Approximate values from a learned model for real and hypothetical materials.

## Sr2Cu2In (C2/c), In and Cu on each other's sites, charge: 0
ML-DFT (r2SCAN) results
formation energy of a close antisite pair: 0.6 eV

## Nb$_{2}$PtTe$_{6}$ (C2/m, No. 12), Pt_Nb–Nb_Pt double antisite, charge: 0
ML-DFT (r2SCAN) results
formation energy of a close antisite pair: 2.0 eV

## ordered Ga$_{0.25}$Al$_{0.75}$N (Pmn2$_{1}$, No. 31), Al_Ga–Ga_Al double antisite, charge: 0
ML-DFT (r2SCAN) results
formation energy of a close antisite pair: 0.0 eV

## Sr2Ca2Hf5C (R-3m), C and Ca on each other's sites, charge: 0
ML-DFT (r2SCAN) results
formation energy of a close antisite pair: 3.6 eV

## Sr$_{3}$Pd$_{4}$As$_{4}$ (Immm, No. 71), As_Pd–Pd_As double antisite, charge: 0
ML-DFT (r2SCAN) results
formation energy of a close antisite pair: 1.0 eV

## BiFe(SeO3)3 (Pnma), Fe and Bi on each other's sites, charge: 0
ML-r2SCAN+U results
formation energy of a close antisite pair: 2.1 eV

## Be$_{4}$Co$_{3}$Ni$_{6}$B$_{4}$ (P$\bar{6}$2m, No. 189), B_Be–Be_B double antisite, charge: 0
ML-DFT (r2SCAN) results
formation energy of a close antisite pair: 1.0 eV

## Fe$_{2}$Al$_{5}$ (P6$_{3}$/mmc, No. 194), Al_Fe–Fe_Al double antisite, charge: 0
ML-DFT (r2SCAN) results
formation energy of a close antisite pair: 1.3 eV

## Y$_{3}$InC$_{2}$ (Pmmn, No. 59), In_C–C_In double antisite, charge: 0
ML-DFT (r2SCAN) results
formation energy of a close antisite pair: 3.0 eV

## Rb$_{3}$SbSe$_{3}$ (P2$_{1}$3, No. 198), Rb_Sb–Sb_Rb double antisite, charge: 0
ML-r2SCAN+rVV10 results
formation energy of a close antisite pair: 1.4 eV

## YbAgGe (P-62m), Ag and Ge on each other's sites, charge: 0
ML-DFT (r2SCAN) results
formation energy of a close antisite pair: 0.9 eV

## In$_{2}$GaAlAs$_{4}$ (R3m, No. 160), Al_Ga–Ga_Al double antisite, charge: 0
ML-r2SCAN+rVV10 results
formation energy of a close antisite pair: -0.3 eV

## ScBiO$_{4}$ (C2/c, No. 15), Bi_Sc–Sc_Bi double antisite, charge: 0
ML-DFT (r2SCAN) results
formation energy of a close antisite pair: 1.0 eV

## NiY$_{2}$ (P2$_{1}$/c, No. 14), Y_Ni–Ni_Y double antisite, charge: 0
ML-DFT (r2SCAN) results
formation energy of a close antisite pair: 2.9 eV

## Ag$_{2}$Al$_{2}$SeS$_{3}$ (C2, No. 5), Ag_Al–Al_Ag double antisite, charge: 0
ML-DFT (r2SCAN) results
formation energy of a close antisite pair: 1.9 eV

## ordered AlAs$_{0.25}$P$_{0.75}$ (P$\bar{4}$3m, No. 215), As_Al–Al_As double antisite, charge: 0
ML-DFT (r2SCAN) results
formation energy of a close antisite pair: 3.2 eV

## Nb$_{3}$F$_{8}$ (P2$_{1}$/c, No. 14), Nb_F–F_Nb double antisite, charge: 0
ML-r2SCAN+rVV10 results
formation energy of a close antisite pair: 5.7 eV

## Ba$_{6}$SnO$_{8}$ (Fm$\bar{3}$m, No. 225), Ba_Sn–Sn_Ba double antisite, charge: 0
ML-DFT (r2SCAN) results
formation energy of a close antisite pair: 2.4 eV

## Co$_{5}$Be$_{3}$GeSi (P4/nmm, No. 129), Be_Si–Si_Be double antisite, charge: 0
ML-DFT (r2SCAN) results
formation energy of a close antisite pair: 0.5 eV

## ordered In$_{0.25}$Ga$_{1.75}$O$_{3}$ (P$\bar{1}$, No. 2), Ga_In–In_Ga double antisite, charge: 0
ML-DFT (r2SCAN) results
formation energy of a close antisite pair: 0.0 eV

## CaY5Mg6 (Immm), Mg and Ca on each other's sites, charge: 0
ML-DFT (r2SCAN) results
formation energy of a close antisite pair: 0.3 eV

## BaInReO$_{6}$ (P3m1, No. 156), Ba_Re–Re_Ba double antisite, charge: 0
ML-DFT (r2SCAN) results
formation energy of a close antisite pair: 6.3 eV

## TlMnScF$_{6}$ (P312, No. 149), Tl_Sc–Sc_Tl double antisite, charge: 0
ML-r2SCAN+U results
formation energy of a close antisite pair: 1.6 eV

## AuIrS$_{2}$ (R$\bar{3}$m, No. 166), S_Au–Au_S double antisite, charge: 0
ML-r2SCAN+rVV10 results
formation energy of a close antisite pair: 3.7 eV